# Approximate values from a learned model for known or invented materials (not calculations)

crystal, space group, system, theory, remark, result
orthorhombic Mo₃Y₂O₁₂, "Pba2, orthorhombic", substitutional N on the O site, ML-r2SCAN with HSE06 band edges, further charges may be stable, (-1/0) defect level above the top of the valence band 2.36 eV
rhombohedral CuPd₈Y₃, "R3m, rhombohedral", -, ML-r2SCAN, -, ωp 3.20 eV
Zn₀.₇₄Ga₀.₂₆O₁.₁₃ glass, -, -, ML-r2SCAN+rVV10, a learned potential made the glass, density (d) 5.38 g/cm^3
AlGaAs₂(100) (P4̄m2) [zincblende (110)] contacted by dimolybdenum carbide (101) (Pbcn), -, -, ML-r2SCAN+rVV10 with HSE06 band edges, this method failed a lab check, n-type Schottky barrier 0.89 eV
orthorhombic Ga₆V₂₅TaGe₃, "Pmmm, orthorhombic", -, ML-r2SCAN, -, shear modulus of elasticity 71 GPa
AgCuSb2S4, C2/c, -, ML-r2SCANh, -, static dielectric constant ε0 18.9
KNbTeO6, P-31c, -, ML-r2SCAN, -, ΔHf -1.99 eV/atom
orthorhombic TiAl₂O₅, "Cmcm, orthorhombic", substitutional C on the O site, ML-HSE06, further charges may be stable, (0/+1) defect level above the top of the valence band 2.89 eV